Predictions of a model fitted to DFT (not calculations).

1. PuGaBaS3 (space group Cmcm): ML-r2SCAN+rVV10 hole mass 1.60 m_e
2. Ni5Li2O6 (space group P-3m1): ML-r2SCAN+U hole mass 2.28 m_e